Output of a DFT surrogate for known or invented materials

With ML-r2SCAN+rVV10, we obtain for the (11-1) surface of Rb2U2HfTe6 (C2/m) a γ_surf of 0.40 J m⁻².
With ML-HSE06 + SOC, we obtain for an Al0.625In0.375Sb/InP0.5625As0.4375 heterostructure (substrate: GaAs(001)) (remark: this method failed a lab check) an Ev(In0.375Al0.625Sb) - Ev(InAs0.4375P0.5625) of 1.00 eV.
Calculations on EuY2Nb3F24 (No. 13) with ML-DFT (r2SCAN) yield an elastic shear modulus of 23.2 GPa.
With ML-hybrid DFT (HSE06), we obtain for a tellurium vacancy in AsTeO4 (No. 5) (remark: further charges may be stable) a (1+/0) thermodynamic transition level above the valence band edge of 1.13 eV.
With ML-r2SCAN+rVV10, we obtain for the (0 0 1) surface plane of gallium trichloride (No. 12) (from the bulk band edges) an E_vac − E_VBM of 8.24 eV.
Calculations on ordered SnSe0.875S0.125 (No. 2) (at T = 300 K) with ML-r2SCAN+rVV10 yield an isotopically pure lattice thermal conductivity of 1.59 W/(m·K).
With ML-r2SCAN+rVV10, we obtain for the IrO2(110)/WSSe monolayer (Se side down) junction a rigid work of separation of 0.51 J m⁻².
Calculations on Hg4TcSb5 (No. 82) with ML-hybrid DFT (HSE06) yield a formation energy per atom of 0.12 eV per atom.